Machine-learning estimates (not first-principles results).

With an ML model of a dielectric-dependent hybrid + spin-orbit coupling, we obtain for the PbHfxSn1−xO3 (x = 0.75)–SrSnO3 heterointerface, pseudomorphic on SrTiO3(001) (remark: this method failed a lab check) a conduction band step from PbHf0.75Sn0.25O3 to SrSnO3 of 0.1 eV.
Calculations on amorphous Ga17Ge16S67 with ML-DFT-HSE06 (remark: a learned potential made the glass) yield an estimated bandgap without tail states of 2.8 eV.
Calculations on Fe3Pd5 (Cmmm) with ML-DFT-r2SCAN yield an incompressibility of 179 GPa.
With ML-DFT-r2SCAN, we obtain for Na3Cd2RuO6 (C2/m) an incompressibility of 97 GPa.
With ML-r2SCAN+rVV10, we obtain for C12H10O4PbS2 (C2/c) a hole effective mass of 4 m0.
With ML-r2SCAN+rVV10 with HSE06 band edges, we obtain for the single-layer HfS2/Fe (100) interface (remark: this method failed a lab check) an n-type Schottky barrier height of 0.4 eV.
With ML-r2SCAN+rVV10, we obtain for amorphous Hf67Si18Ni9La6 oxide (remark: a learned potential made the glass) a per-atom formation energy of -3.5 eV per atom.
With an ML model of a learned potential, we obtain for a-Si3Sb17Te68S12 a density of 5.5 g/cm3.
With ML-r2SCAN+rVV10 with HSE06 band edges, we obtain for Rh(001) on LaInO3(010) (orthorhombic perovskite structure) an n-type Schottky barrier height of 2.1 eV.
With ML-DFT-r2SCAN, we obtain for Sm3TeSe2F3 (P-1) an ε(0) of 17.
Calculations on a neutral vacant P site in Mg2ZnP2 (P2_1/m) (P-rich conditions) with ML-DFT-r2SCAN yield an energy of formation of 2.9 eV.
Calculations on La4Sc6Ta2Ga3S20 (Pm) with ML-r2SCAN, quasi-harmonic to first order yield a direction-averaged linear expansion coefficient αL(300 K) computed with the r2SCAN functional of 10 ×10⁻⁶ K⁻¹.
With ML-r2SCAN+rVV10, we obtain for CsLiTlBr3 (P2_1/m) an average electron effective mass of 0.9 m0.
Calculations on the NbAs (001)/ZnGa2O4 (110) interface with ML-r2SCAN+rVV10 (remark: this method failed a lab check) yield a work of separation of 2.9 J m-2.
With ML-r2SCAN with HSE06 band edges, we obtain for Mo on the O site in BaSr2O3 (P-3m1) (remark: further charges may be stable) a transition level ε(0/−) measured from the VBM of 3.5 eV.
With ML-DFT-r2SCAN, we obtain for GaP (100) contacted by ScGe an interfacial energy γ of -0.2 J m-2.
Calculations on Na6Li4IClO12 (C2/m) with ML-DFT-r2SCAN yield an average electron effective mass of 0.7 m0.
Calculations on the single-layer antimonene/Tl (0001) interface with ML-r2SCAN+rVV10 with HSE06 band edges (remark: this method failed a lab check) yield an n-type Schottky barrier height of 0.6 eV.
With ML-r2SCAN with HSE06 band edges, we obtain for O on P's site in SrCa2P2 (P-3m1) (remark: further charges may be stable) a transition level ε(0/−) measured from the VBM of 2.2 eV.
Calculations on FrPbBi (Imm2) with ML-DFT-r2SCAN yield a high-frequency dielectric constant of 11.
Calculations on a neutral vacant O site in Ag6PbO4(SO4) (I4_1/amd) (O-rich conditions) with ML-DFT-r2SCAN yield an energy of formation of 1.6 eV.
Calculations on Ti4Ni5Cu (P4/nbm) with ML-DFT-r2SCAN yield an E_form of -0.3 eV per atom.
With ML-r2SCAN+rVV10, we obtain for a-B36P64 (3.028 g/cc) (remark: a learned potential made the glass) a per-atom formation energy of 0.2 eV per atom.
With ML-r2SCAN+rVV10, we obtain for two-layer PbAs2Se4 (remark: this method failed a lab check) a work of separation of 0.32 J m-2.
With ML-r2SCAN+U+rVV10, we obtain for SnWO2 (P2/c) an average linear thermal expansion coefficient at 300 K of 6 ×10⁻⁶ K⁻¹.
Calculations on Cs2Be2ReCl5F5 (I4mm) with ML-r2SCAN+rVV10 yield an estimated band gap Eg of 2.1 eV.
With ML-r2SCAN+rVV10, we obtain for amorphous W61In27Al12 oxide (remark: a learned potential made the glass) a density of 5.7 g/cm3.
With ML-r2SCAN+rVV10 with HSE06 band edges, we obtain for a Ru (0001) coating on HfSiO4 (100) (zircon structure) an n-type Schottky barrier height of 2.9 eV.
Calculations on CrLaAlSnO6 (P1) with ML-r2SCAN+U and HSE06 yield an ε(0) of 18.
Calculations on ordered Ga0.25In0.75Sb (Pmn2_1) with ML-evGW0 yield an estimated band gap Eg of 0.5 eV.
Calculations on the (001) surface of Mn3TaO6 (P-1) (from the bulk band edges) with ML-DFT-HSE06 yield a VBM depth below vacuum of 5.7 eV.
Calculations on B2AsP (I-42d) with ML-HSE06 with spin-orbit coupling where it matters, averaged at 300 K, over all directions yield a HSE06 mean hole effective mass mh* of 0.3 m0.